Working with Ga$_{0.3}$In$_{0.7}$P? Remember its ML-estimated electron affinity is 3.46 eV.